The numbers that follow are not calculations or measurements: all are machine-learned estimates of what the specified method would give. Some random noise has been added.

For reference, the ML-estimated HSE06 pair stabilization energy (energy saved by combining two neutral defects into a neutral complex) for an extra H atom between lattice sites and Ag substituting for Cu on neighbouring sites in Cu2O is about 0.7 eV.
Result for monolayer WSe2 with the Re-on-W substitution sitting right next to the Te_Se substitutional defect, ML-estimated HSE06 level, pair binding energy (neutral charge states, negative if unbound): about 0.57 eV.
ML-estimated HSE06 | substitutional Sb on the W site as a nearest neighbour of one Ag atom adsorbed on the sheet in monolayer WS2 | neutral-pair binding energy (positive when the pair is more stable than its separate neutral parts) | 2.1 eV
Note on one Pt atom in an interstitial position and Au at a site normally held by Ga side by side in GaAs (F-43m): pair binding energy (neutral charge states, negative if unbound) with ML-estimated HSE06 is 1.4 eV.
Note that the ML-estimated HSE06 pair stabilization energy (energy saved by combining two neutral defects into a neutral complex) for the S_O substitutional defect immediately neighbouring an extra C atom between lattice sites in BeO (P63mc) is 0.52 eV.
The ML-estimated HSE06 number for the pair binding energy of interstitial Cu and the Ru_i defect on neighbouring sites in wurtzite GaN (remark: all defects neutral) is 1.2 eV.
For a system consisting of the nearest-neighbour configuration of one S atom in an interstitial position and one Pt atom in an interstitial position in rock-salt MgO (remark: all defects neutral), the ML-estimated HSE06 defect-pair binding energy is 4.6 eV.
The ML-estimated HSE06 defect-pair binding energy (all species neutral, positive for attraction) for the nearest-neighbour configuration of a single vanadium atom replacing Ga and a single O atom replacing As in zinc-blende GaAs is 1.2 eV.
Using ML-estimated HSE06, we find that the defect-pair binding energy (all species neutral, positive for attraction) for an interstitial Li atom immediately neighbouring an interstitial vanadium atom in CaF2 is -0.5 eV.
Based on ML-estimated HSE06, the binding energy for the 1NN complex of a single C atom replacing S with the vanadium-on-Zn substitution in zinc-blende ZnS (remark: all defects neutral) is estimated at 5.4 eV.
For a system consisting of an adsorbed Mo atom paired with a single Cr adatom at nearest-neighbour distance in monolayer MoSe2, the ML-estimated HSE06 pairing energy (isolated neutral defects minus neutral pair, positive if bound) is 1.7 eV.
For the H_O substitutional defect and the Ca-on-Be substitution on neighbouring sites in wurtzite BeO, the binding energy (drop in energy from two distant neutral defects to one neutral pair) at the ML-estimated HSE06 level of theory is about 1.3 eV.
Within ML-estimated HSE06, the pair dissociation energy (energy needed to split the neutral pair into isolated neutral defects) for substitutional W on the Al site immediately neighbouring Si substituting for O in LaAlO3 comes to 1.3 eV.
Density functional theory with ML-estimated HSE06 puts the pair dissociation energy (energy needed to split the neutral pair into isolated neutral defects) for interstitial Ni and Ni at a site normally held by Ge in adjacent positions in the rutile GeO2 lattice at 3.5 eV.
Within the ML-estimated HSE06 approximation, the defect-pair binding energy (all species neutral, positive for attraction) for the Cr interstitial and S at an interstitial site side by side in GaP (F-43m) takes the value 2.0 eV.
The ML-estimated HSE06 complex binding energy (sum of the two neutral formation energies minus that of the neutral pair) for a defect pair in bixbyite In2O3 with Ga substituting for In next to Se substituting for O is 0.8 eV.
The ML-estimated HSE06 number for the defect-pair binding energy of Si occupying one O site paired with the Cu_La substitutional defect at nearest-neighbour distance in hexagonal La2O3 (remark: all defects neutral) is 3.6 eV.
